# ML estimates for materials that may not exist (not first-principles results)

Q: What does ML-DFT-r2SCAN give for yttrium in tungsten at 550 K?
A: The grain boundary segregation free energy is -1.87 eV.